Calculated results with some random noise added

* bixbyite Sc₂O₃ (Ia3̄), diffusion of the Ge_Sc-V_Sc complex, doubly negative: approximate r²SCAN migration barrier (in all three dimensions) 1.6 eV
* garnet Y₃Al₅O₁₂ (Ia3̄d), diffusion of the N_O-V_O complex, singly negative: approximate r²SCAN (remark: At the highest saddle the closed shell isn't the lowest electronic state) migration barrier (along [1 -1 -1]) 3.27 eV
* MgO, K hopping between interstitial positions, singly positive: approximate r²SCAN (remark: The lowest form's or the saddle's largest moves, in the smaller cell and then in HSE06, add up to over 0.8 Å, so HSE06's value is less sure) migration barrier (in all three dimensions) 1.01 eV
* zinc-blende BN (F4̄3m), Mo hopping between interstitial positions, doubly positive: approximate HSE migration barrier (in all three dimensions) 1.98 eV